Estimates, from a fitted model

# ML-estimated fundamental gap [electron volts]; ML-estimated thermal conductivity λ [W m⁻¹ K⁻¹]
Pb0.9Ba0.1SbO2Br, 2.79 0.72
Mg0.92Co0.08Ti2O5, 2.62 4.74
La3W(BrS2)3, 2.21 0.80
tetragonal CoAgS$_2$ (I-42d), 0.96 3.28
CrSeCl, 1.42 4.48
Gd$_{0.64}$Er$_{0.36}$VO$_4$, 3.62 6.4
LaBa$_2$InSe$_5$, 2.31 0.66
Rb$_2$Co$_3$S$_4$, 1.24 1.94